Surrogate-model predictions

Formula; Symmetry; Case; Method; Remark; Result
diamond; -; single Pd atom replacing C adjacent to substitutional B on the C site; ML-estimated HSE06; shallow levels aren't counted; +1/0 thermodynamic level (from VBM) 1.42 eV
monoclinic ZrO2; -; vacancy of Zr next to interstitial F; ML-estimated HSE06; -; binding energy (positive if they attract) (v_Zr(-4) + F_i(-1) → v_Zr–F_i(-5)) 0.09 eV
AlN; P63mc; +4 state of diffusing Ti interstitials, wurtzite; ML-HSE06; -; diffusion barrier 2.1 eV
rutile SnO2; -; Cl_O-Ti_Sn complex; surrogate HSE06; -; binding energy in the neutral charge state 0.37 eV
4H-SiC; P63mc; complex of Au replacing a Si atom and an O atom at an interstitial site; ML-predicted HSE06; shallow levels aren't counted; transition level above valence band (+1/0) 0.41 eV
monoclinic HfO2; P21/c; Y substituting for Hf and Li on the Hf sublattice side by side; ML-estimated HSE06; shallow levels aren't counted; -2/-4 level relative to the VBM 2.13 eV
zinc-blende GaAs; -; interstitial F next to interstitial H; ML-predicted HSE06; -; binding energy of the complex formed via F_i(-1) + H_i(+1) → F_i–H_i(0) 0.95 eV
zinc-blende AlAs; -; Cl-on-As substitution with Mg occupying one Al site as its nearest neighbour; ML-estimated HSE06; -; binding energy of the pair in charge state +1 1.37 eV
β-Ga2O3; -; nearest-neighbor pair of a Zr atom occupying a Ga site and a Te_O substitution; surrogate HSE06; -; binding energy (positive if they attract) (between neutral defects) -0.23 eV
sphalerite (ZnS); -; Nb in place of one Zn atom paired with interstitial Co; estimated HSE06; -; energy lowering upon pairing, Nb_Zn(0) + Co_i(+1) → Nb_Zn–Co_i(+1) 0.42 eV
hexagonal La2O3; -; one F atom in place of a host O atom with a single C atom replacing La as its nearest neighbour; ML-HSE06; shallow levels aren't counted; charge transition level (-2/-4) below the conduction band minimum 1.12 eV
alpha-quartz SiO2; P3221; interstitial Cu next to interstitial K; ML-predicted HSE06; -; defect-pair binding energy for Cu_i(+1) + K_i(+1) → Cu_i–K_i(+2) -0.91 eV